The V_Ga defect in Ga₄CdAs₄Se (#160) was studied in ML-HSE06 hybrid DFT (remark: further charges may be stable), where its (0/-) acceptor level above the valence band equals 0.27 eV.

The Hᵢ defect in NbSe₂Cl₂ (#2) was studied in ML-DD-RSH-CAM (remark: further charges may be stable), where its (0/-) acceptor level above the valence band equals 1.31 eV.

Within ML-r²SCAN with HSE06 band edges, the Ba_K defect in KCa₄B₃O₉ (#40) (remark: further charges may be stable) is found to have a (0/-) acceptor level above the valence band of 5.81 eV.

As on S's site in BaUS3 (Pnma) was studied in ML-HSE06 hybrid DFT (remark: further charges may be stable), where its (0/-) acceptor level above the valence band equals 0.91 eV.